* Al6Zn7Ge4As6P10 (P-1), Al vacancy, in the growth that favours it most: ML-r²SCAN+rVV10 with HSE06 band edges (remark: further charges may be stable) defect formation enthalpy with the Fermi energy at midgap 2.16 eV
* Al1 N1 V3 (#63), (010) slab: ML-DFT (r2SCAN) work function 4.29 eV
* Nb2 Pd6 Rh1 (#12): ML-DFT (PBEsol) bulk modulus K 225 GPa
* amorphous Si48Y45Al7 oxynitride with 30% N: ML-hybrid DFT (HSE06) (remark: a learned potential made the glass) estimated band gap including tail states 4.41 eV
* Be1 Co1 S2 Sb1 (#29), (100) slab, from the bulk band edges: ML-r²SCAN+rVV10 ionisation energy 5.27 eV
* Rh1 Ru5 V2 (#139): ML-DFT (r2SCAN) unscreened plasma frequency 6.14 eV
* Al1 Cu1 O1 S1 (#129), oxygen vacancy migration, ion charge: -2, path: the easiest: ML-r²SCAN on a learned potential's paths E_m 1.25 eV
* CuPd(110) on a Ta-terminated ε-TaN-type TaN(0001) substrate: ML-r²SCAN+rVV10 (remark: this method failed a lab check) reversible work per unit area to separate the interface into two free surfaces 5.22 J/m²
* Ce1 Li2 S4 Y1 (#10): ML-DFT (r2SCAN) electron effective mass m* 0.64 m₀
* Ba1 Ge2 O7 Zr1 (#5): ML-DFT (r2SCAN) electron effective mass m* 0.51 m₀
* a-SiO2/a-HfO2 interface with Gd–Nb oxide interlayer (cation ratio 50:50): ML-DFT (r2SCAN) (remark: a learned potential made the glass; this method failed a lab check; the HfO2 is largely crystalline) V_t shift -0.208 V
* Ga(010)–monolayer InSe interface: ML-r²SCAN+rVV10 with HSE06 band edges (remark: this method failed a lab check) electron barrier height 0.28 eV